Calculated results with some random noise added

With approximate hybrid DFT (HSE06), we obtain for O on the N site complexed with a N vacancy in zinc-blende BN (remark: O_N–v_N can rearrange into a lower defect; v_N can rearrange into a lower defect) a binding energy for neutral pair from neutral constituents (energy cost of separating the pair) of 3.33 eV.